amorphous SiO2/HfO2 with an oxide layer of 75% Al and 25% Sc
functional: ML-r²SCAN
remark: a learned potential made the glass; this method failed a lab check; the HfO2 is largely crystalline
shift in threshold voltage: 0.070 V

Sc₄U₈B₆SbTe₃N₂ in Pmm2
functional: ML-r²SCAN
estimated energy band gap: 0.00 eV

TiTa₂SbTe₆ in Fmm2
functional: ML-r2SCAN+rVV10
estimated energy band gap: 0.00 eV

Co₂WAs₃ in I4̄m2
functional: ML-r²SCAN
incompressibility: 125 GPa

Al₀.₇Sc₀.₃O₁.₂₉N₀.₁₄/4H-SiC
functional: ML-r2SCAN with hybrid band edges
remark: a learned potential made the glass; this method failed a lab check
CBO (barrier for electrons): 0.99 eV

GaP/In0.4375Al0.125Ga0.4375P on GaAs(001)
functional: ML-HSE06 + spin-orbit coupling
remark: this method failed a lab check
valence band offset E_v(GaP) − E_v(In₀.₄₃₇₅Al₀.₁₂₅Ga₀.₄₃₇₅P): 0.25 eV

BP(110) [F4̄3m]/Cs(110) [Im3̄m] interface
functional: ML-r2SCAN+rVV10
remark: this method failed a lab check
work of separation: 0.87 J/m²

C10H22Br2N4O2 in R3
functional: ML-r²SCAN
remark: without LO-TO splitting
highest-frequency Γ mode without LO–TO splitting: 3357 1/cm